According to ML-r²SCAN, W₃SiN₆ [P-43m] has a modulus of elasticity of 401 GPa.

At the ML-r2SCAN+U level, GaMoAsO6 [P42nm] shows a modulus of elasticity of 301 GPa.

At the ML-r²SCAN level, SrMo₂B₆ [Immm] shows a modulus of elasticity of 356 GPa.

At the ML-r²SCAN level, ordered CaZrBi₂Se₂.₄S₃.₆ [Pn-3m] shows a modulus of elasticity of 64 GPa.